Machine-learning estimates, not calculations

monoclinic hafnium oxide in P21/c, monoclinic, Al–Li complex (Al_Hf–Li_Hf)
functional: surrogate DFT-HSE06
remark: shallow levels aren't counted
acceptor ionization energy (0/-): 1.16 eV